Predictions of a model fitted to DFT for possibly hypothetical materials:

compound  symmetry  system  functional  remark  result
sodium cadmium tin sulfide Na2CdSnS4  I-4  (1 0 1) facet  ML-r²SCAN  -  specific surface energy 0.4 J/m^2
SiS2  Ibam  point defect B_{Si}  ML-HSE  further charges may be stable  acceptor ionization energy (0/-) 1.0 eV
VSn2 contact to F-terminated diamond(111)  -  -  ML-r²SCAN  -  interface energy -4.5 J/m^2
amorphous Si0.5Sn0.5O1.71N0.19/MoS2 monolayer  -  -  ML-r²SCAN with hybrid band edges  a learned potential made the glass; this method failed a lab check  CBO (barrier for electrons) 0.3 eV
TiH2(112) (I4/mmm)/HgI2(001) (P42/nmc) stack  -  -  ML-r²SCAN+rVV10 with HSE06 band edges  this method failed a lab check  n-type SBH 0.0 eV
intermetallic Sc3Ag5 (10-11) surface  R-3m  -  an ML model of the study of adsorption in HSE06+D4 (starting from r²SCAN+rVV10's structures)  -  sulfur adsorption energy E_ads at the HSE06-D4 level -3.2 eV
mercury cadmium oxide HgCd2O3  R-3m  point defect La_{Hg}  ML-DD-RSH-CAM  further charges may be stable  charge-state transition level (+/0) referenced to the VBM 1.9 eV
ruthenium copper telluride Ru6CuTe  C2/m  (0 0 1) facet  ML-BEEF-vdW, on RPBE's structures  -  adsorption energy ΔE_ads of CH3 calculated with the BEEF-vdW functional 1.0 eV